Rough figures, taken from calculations and perturbed at random

Formula	Space group	System	Theory	Fixed-charge binding energy (q = -1) [eV]
4H-SiC	P63mc	complex of As substituting for Si and Cl substituting for C	approximate HSE06	0.84